{"formula": "AlGa2BiAu2", "sg": "I4/mmm", "xc": "ML-r2SCAN meta-GGA", "imaginary dielectric function ε2 (interband only) at 0.5 eV": 77}
{"formula": "trigonal La₂O₃(0001) with a cubic ZnSe(110) overlayer", "xc": "ML-r2SCAN+rVV10", "shortest nearest-neighbour distance across the interface [Å]": 1.95}
{"formula": "NbFePdPt", "sg": "I-4m2", "xc": "ML-r2SCAN meta-GGA", "ρ0λ product [×10⁻¹⁶ Ω m²]": 14.0}
{"formula": "Y₄HfTi₃Zn₁₁Co₂", "sg": "P3m1, #156", "xc": "ML-r2SCAN meta-GGA", "longitudinal elastic wave velocity (vl) [km s⁻¹]": 4.75}
{"formula": "ZrTi₅Ir₆", "sg": "Immm, #71", "xc": "ML-r2SCAN meta-GGA", "position of the lowest plasmon resonance [eV]": 13.0}
{"formula": "K₂NaRhCl₆", "sg": "P-3m1, #164", "xc": "ML-r2SCAN+rVV10", "phonon contribution to the Helmholtz free energy (T = 600 K) [meV atom⁻¹]": -175}
{"formula": "CsRuO4(O2)Cl", "sg": "P-1", "xc": "ML-r2SCAN shifted to the HSE06 gap", "lowest photon energy with direct absorption coefficient α_dir ≥ 10 μm⁻¹ [eV]": 2.50}
{"formula": "CaMgH₈C₁₂Cl₄O₁₀", "sg": "P2₁/c, #14", "xc": "ML-r2SCAN+rVV10 shifted to the HSE06 gap", "static refractive index n(0)": 1.73}
{"formula": "AuTaFe2", "sg": "P4/mmm", "xc": "ML-r2SCAN meta-GGA", "volume-normalised absorption cross-section of a small spherical particle in water over 400–700 nm [μm²/μm³]": 10.9}
{"formula": "Cs4PuTl2CrCl12", "sg": "C2/m", "xc": "ML-r2SCAN+rVV10", "estimated Eg^SOC [eV]": 0.98}
{"formula": "Mg₁₄MnVO₁₆", "sg": "P4/mmm, #123", "xc": "ML-r2SCAN+U", "electron effective mass in the ab plane [m_e]": 0.37}
{"formula": "Sc2TaSn2Ge2S6", "sg": "I4/mmm", "xc": "ML-r2SCAN meta-GGA", "lowest of the three principal unscreened plasma energies [eV]": 1.07}